Machine-learning estimates, not calculations

## VIr₃ (110) (Pm3̄m) on TiO₂ (101) (I4₁/amd)
ML-estimated r2SCAN+rVV10 results
remark: this method failed a lab check: work of separation
work of separation: 2.15 J/m²

## Pd₄S (100) (P4̄2₁c) on Pd₃Sn (110) (Pm3̄m)
ML-estimated r2SCAN+rVV10 results
work of separation: 2.99 J/m²

## P-6m2 MoC(10-11) on Pnma TiSi(110)
ML-estimated r2SCAN+rVV10 results
work of separation: 3.83 J/m²

## W (100) (Pm3̄n) on Co (101̄1) (P6₃/mmc)
ML-estimated r2SCAN+rVV10 results
work of separation: 5.03 J/m²